Crystal  Space group  System  Theory  Remark  Result
LaTiO$_{3}$  Cc  -  ML-r2SCAN+U  -  elastic constant C$_{12}$ 102 GPa
Li$_{2}$Ag$_{2}$GeTe$_{4}$  Fddd  -  ML-r2SCAN+rVV10  -  predicted bandgap volume deformation potential α$_{V}$ 2.48 eV
Ti$_{2}$Pt$_{5}$Al  Pbam  -  ML-r2SCAN  -  shear sound velocity 2.12 km s⁻¹
Ti$_{2}$TaO$_{6}$(110) surface  P4$_{2}$nm  -  ML-r2SCAN+U  -  predicted surface gap 0.59 eV
Mn4V4MoSe12  C2/c  -  ML-r2SCAN+rVV10  -  elastic constant C$_{12}$ 48 GPa
Ba$_{3}$AlAu$_{3}$  Imm2  -  ML-r2SCAN  -  ħω_p (intraband, unscreened) 2.78 eV
Al0.1875Ga0.8125As0.875P0.125/In0.9375Al0.0625P on GaAs(001)  -  -  ML-HSE06 + spin-orbit coupling  -  predicted energy gap of Al$_{0.1875}$Ga$_{0.8125}$As$_{0.875}$P$_{0.125}$ 1.63 eV
BaCaAuAs  F$\bar{4}$3m  for T = 300 K  ML-r2SCAN+rVV10  -  phononic thermal diffusivity 0.54 mm²/s
CdSb$_{2}$  Fd$\bar{3}$  -  ML-r2SCAN+rVV10 shifted to the HSE06 gap  -  absorption threshold for vertical transitions at α = 1 μm⁻¹ 0.93 eV
PbS$_{2}$  Pa$\bar{3}$  -  ML-HSE06  -  double refraction 0.000
Na2CaSi2O5(CO3)  P6322  -  ML-r2SCAN shifted to the HSE06 gap  -  constringence 74
Y2ReSb  Pnma  -  ML-r2SCAN+rVV10  -  Young modulus 122 GPa
Sr$_{3}$Bi$_{2}$S$_{6}$  R$\bar{3}$m  -  ML-r2SCAN + spin-orbit coupling  -  band gap E$_{g}$ including spin-orbit coupling (r2SCAN) 0.77 eV
non-crystalline Al$_{0.63}$Si$_{0.3}$Ba$_{0.07}$O$_{0.86}$N$_{0.5}$  -  -  ML-r2SCAN with HSE06's shift  a learned potential made the glass; this method failed a lab check  n (λ = 633 nm) 1.800
Ra$_{3}$SrZrSn$_{3}$O$_{10}$  R$\bar{3}$  -  ML-HSE06  -  predicted smallest valence-to-conduction band separation at the same k-point 3.20 eV
LiAlSnSe$_{4}$  I$\bar{4}$  -  ML-r2SCAN+rVV10  -  valence-band separation E$_{v1}$ − E$_{v2}$ 0.002 eV
Y$_{2}$CuScS$_{5}$  Cmc2$_{1}$  -  ML-r2SCAN  -  bulk modulus (K) 86 GPa
Sr3MgGe2O8  C2/c  -  ML-r2SCAN  -  phonon free energy F$_{ph}$(100 K) 59.6 meV per atom
BaCa$_{3}$Rh$_{8}$  R3m  -  ML-r2SCAN  -  negative ratio of transverse to axial strain 0.341
M-fergusonite SmNbO$_{4}$  -  -  ML-r2SCAN  -  bulk modulus (K) 143 GPa
Mn3Si12Ag4Pd13  I4/mmm  -  ML-r2SCAN  -  largest sphere-integrated spin magnetic moment 3.89 Bohr magnetons
ScHf$_{4}$S$_{8}$  F$\bar{4}$3m  -  ML-r2SCAN  -  reflectivity for light of wavelength 650 nm 12.9 %
Ba7CaTa32O88  P312  -  ML-r2SCAN and HSE06  -  frequency of the strongest IR mode 418 cm⁻¹
Lu$_{2}$As$_{4}$O$_{13}$  C222$_{1}$  -  ML-r2SCAN  -  maximum longitudinal piezoelectric stress coefficient 0.02 C m⁻²